Estimates, from a fitted model

Columns: ML-estimated band gap [eV]; ML-estimated formation enthalpy per atom [eV atom⁻¹]; ML-estimated thermal conductivity [W/m·K]; ML-estimated volume per atom [Å^3]; ML-estimated Debye temperature [K]
BaBClO2, 6.25 -2.97 2.1 17.88 274
La0.8Ce0.2P3O9, 7.13 -2.87 3.1 13.77 414
RbBi3Pd2Se7, 0.54 -0.47 0.73 27.0 152
K3AgS13, 2.33 -0.49 0.8 25.6 202
Ti0.95Si0.05CdO3, 3.67 -2.54 3.0 11.48 459
Ba2ScTa0.3V0.7O6, 2.86 -3.39 3.4 13.80 484
Ba3In2(AsO4)4, 3.55 -2.18 2.1 14.82 332
CsPrSi2Se6, 2.36 -1.21 0.60 29.4 170
RbGe0.94Si0.06TaS5, 1.89 -0.98 0.9 25.0 220
RbLaCdS3, 3.24 -1.68 1.2 28.6 204
PO (phosphorus monoxide), 4.95 -1.60 7.7 16.57 298
Li2CdSi0.95Ge0.05S4, 3.62 -1.14 2.4 20.5 320
K2Mg(SnTe3)2, 1.07 -0.67 0.54 35.8 138
Cs2SrNb2Se11, 1.46 -0.97 0.54 30.8 157
HoCo0.43Cr0.57O3, 1.83 -2.98 2.5 11.10 438
Al0.7Cd0.3Te0.2Sb0.8, 1.68 -0.29 4.4 29.8 237